A fitted model's guesses for real and hypothetical materials.

ML-r2SCAN predicts that Cu6Ni7Sn2Pd intermetallic in #11 has a λ at the reflectance dip of 450 nm. ML-r2SCAN predicts that Mg2Ag4Sn3 in R-3m has a λ at the reflectance dip of 552 nm. ML-r2SCAN gives Y4Ge2C in #64 a λ at the reflectance dip of 433 nm. ML-r2SCAN+rVV10 predicts that Hf3Te2S in #164 has a λ at the reflectance dip of 457 nm.